Estimated by a model fitted to DFT

crystal & symmetry & case & theory & remark & result \\
\hline
monoclinic HfO2 & P21/c & Na_i interstitial beside an extra, interstitial carbon atom & surrogate HSE06 & shallow levels aren't counted & thermodynamic charge transition level (-2/-3) from the valence band 5.47 eV \\
α-quartz SiO2 & - & C at a site normally held by Si as a nearest neighbour of the Ga-on-O substitution & ML-estimated HSE06 & - & binding energy for all-neutral constituents 2.71 eV \\
fluorite CaF2 & - & Sc on Ca's site next to interstitial Na & ML-HSE06 & shallow levels aren't counted & +1/0 ionization level above the VBM 7.84 eV \\
wurtzite AlN & - & single Mo atom replacing Al as a nearest neighbour of the Al vacancy & ML-HSE06 & shallow levels aren't counted & thermodynamic +1/0 level above the valence band 1.68 eV \\